## (1 1 -1) monoclinic Li4Hg2O3 surface (C2/m)
ML-r²SCAN results
specific surface energy: 0.37 J m⁻²